Surrogate-model predictions

The ($\mathrm{Cr_{Si}}$ + $\mathrm{As_{Si}}$) complex in 4H-SiC was studied in ML-HSE06, where its E$_{bind}$ ($\mathrm{As_{Si}}^{+1}$ + $\mathrm{Cr_{Si}}^{-1}$ -> ($\mathrm{As_{Si}}$–$\mathrm{Cr_{Si}}$)$^{0}$, positive = bound) equals 0.51 eV.
The ($\mathrm{Ta_{Hf}}$ + $\mathrm{Nb_{Hf}}$) complex in polar orthorhombic HfO$_2$ (Pca2$_1$) was studied in ML-HSE06 (remark: shallow levels aren't counted), where its charge-state transition level (0/−1) referenced to the VBM equals 4.77 eV.
Interstitial K next to interstitial N in wurtzite GaN (P63mc) was studied in ML-estimated HSE06 (remark: shallow levels aren't counted), where its charge-state transition level (+1/0) referenced to the VBM equals 1.85 eV.
Within estimated HSE06, the ($\mathrm{O_{Si}}$ + $\mathrm{Mg_{Si}}$) complex in alpha-quartz SiO$_2$ is found to have an E$_{bind}$ (neutral defects, positive = bound) of 3.02 eV.
The ($\mathrm{Ga_{O}}$ + $\mathrm{Be_{Zr}}$) complex in monoclinic ZrO$_2$ was studied in ML-predicted HSE06, where its E$_{bind}$ ($\mathrm{Be_{Zr}}^{-2}$ + $\mathrm{Ga_{O}}^{-2}$ -> ($\mathrm{Be_{Zr}}$–$\mathrm{Ga_{O}}$)$^{-4}$, positive = bound) equals 0.24 eV.
Migration of the Cr interstitial in θ-Al$_2$O$_3$ (C2/m) (2+ charge state) was studied in ML-predicted HSE06, where its migration barrier equals 0.93 eV.
Migration of the $\mathrm{Si_{N}}$–$\mathrm{V_{N}}$ pair in Al1 N1 (neutral charge state) was studied in ML-r²SCAN, where its migration barrier equals 4.97 eV.
Migration of the Fe interstitial in β-Ga$_2$O$_3$ (C2/m) (1+ charge state) was studied in estimated r²SCAN, where its migration barrier equals 0.14 eV.
Within estimated HSE06, the ($\mathrm{Ga_{Si}}$ + $\mathrm{Ag_{Si}}$) complex in Si (remark: shallow levels aren't counted) is found to have a charge-state transition level (0/−1) referenced to the VBM of 0.66 eV.